Estimated by a model fitted to DFT

- HfO2 (space group Pca21), nearest-neighbour pair of W on the Hf sublattice and Ta at a site normally held by Hf: ML-estimated HSE06 (remark: shallow levels aren't counted) thermodynamic +1/0 level above the valence band 4.59 eV
- wurtzite GaN, As on Ga's site next to Na on Ga's site: ML-HSE06 binding energy (positive if they attract) (As_Ga(+2) + Na_Ga(-1) → As_Ga–Na_Ga(+1)) 1.47 eV
- bixbyite In2O3 (space group Ia-3), nearest-neighbor pair of a chromium interstitial and a germanium atom occupying an indium site: ML-predicted HSE06 neutral complex dissociation energy 0.43 eV
- Hf0.5Zr0.5O2 in hafnia's polar orthorhombic form, with Hf and Zr in alternate (001) planes, complex of substitutional Ag on the Zr sublattice and N substituting for O: ML-HSE06 (remark: shallow levels aren't counted) thermodynamic +1/0 level above the valence band 2.09 eV
- C (space group Fd-3m), Te_C-H_i pair: ML-estimated HSE06 binding energy (positive if they attract) (Fermi level at the valence band's top) -1.48 eV
- SnO, mobile interstitial As [+5], tetragonal: surrogate r2SCAN activation energy for migration 1.38 eV
- monoclinic Ga2O3, complex of Fe on the Ga sublattice and an interstitial Fe atom at nearest-neighbour separation: ML-HSE06 complex binding energy, Fe_Ga(-1) + Fe_i(0) → Fe_Ga–Fe_i(-1) 0.43 eV
- rutile TiO2, interstitial Fe [0]: ML-estimated r2SCAN migration enthalpy 0.58 eV
- zincite (ZnO), S on the O site paired with Y substituting for Zn: ML-HSE06 complex binding energy with E_F at the conduction band's bottom -0.18 eV
- diamond cubic Si (space group Fd-3m), Ag on Si's site next to Ge on Si's site: surrogate HSE06 binding energy for Ag_Si(-1) + Ge_Si(0) → Ag_Si–Ge_Si(-1) 0.11 eV
- fluorite CaF2, Re on Ca's site next to Sc on Ca's site: surrogate HSE06 (remark: shallow levels aren't counted) ε(+2/+1) referenced to the valence band edge 6.21 eV
- alpha-quartz SiO2 (space group P3221), nearest-neighbor pair of a Li interstitial and Nb replacing a Si atom: ML-HSE06 complex binding energy with E_F at mid-gap -0.41 eV
- bulk 2H-MoS2, interstitial N immediately neighbouring Al at a site normally held by Mo: estimated HSE06 (remark: shallow levels aren't counted) charge transition level (-1/-2) below the conduction band minimum 0.66 eV
- cubic Y2O3 (space group Ia-3), complex of the C_O substitutional defect and one Si atom in place of a host O atom at nearest-neighbour separation: ML-predicted HSE06 (remark: shallow levels aren't counted) ε(+2/0) measured down from the conduction band edge 2.32 eV
- zinc-blende GaAs (space group F-43m), Sc substituting for Ga immediately neighbouring substitutional N on the As site: ML-predicted HSE06 binding energy for all-neutral constituents 0.54 eV
- InP (space group F-43m), diffusing He interstitials carrying total charge 0, zinc-blende: surrogate HSE06 migration barrier 0.86 eV
- zinc-blende SiGe (space group F-43m), V_Si-Cr_i complex, an ordered alloy: surrogate HSE06 charge-conserving binding energy for v_Si(-1) + Cr_i(0) → v_Si–Cr_i(-1) 2.29 eV
- α-Al2O3 (space group R-3c, No. 167), interstitial vanadium adjacent to a substitutional lutetium impurity at the aluminum site: ML-predicted HSE06 hybrid DFT binding energy (positive if they attract) (Lu_Al(0) + vanadium_i(+1) → Lu_Al–vanadium_i(+1)) 0.39 eV
- zinc-blende ZnS, Li interstitial as a nearest neighbour of La substituting for Zn: estimated HSE06 neutral complex dissociation energy 1.15 eV
- hexagonal La2O3, first-neighbour pair formed by one As atom in place of a host La atom and one La atom in an interstitial position: ML-HSE06 binding energy associated with As_La(0) + La_i(+3) → As_La–La_i(+3) 1.09 eV
- zinc-blende CdTe, Ti in interstitial configuration, q = +2: ML-r2SCAN migration barrier 1.06 eV
- zinc-blende ZnSe, interstitial Hf with charge +2: ML-r2SCAN kinetic barrier to long-range diffusion 1.26 eV
- tetragonal SrTiO3, nearest-neighbor pair of tin at a strontium site and boron on the titanium site: ML-estimated HSE06 (remark: shallow levels aren't counted) ε(+3/+2) − E_V 0.53 eV
- zinc-blende ZnTe, F on Te's site next to interstitial N: estimated HSE06 pair binding energy (F_Te(-1) + N_i(-1) → F_Te–N_i(-2)) 0.56 eV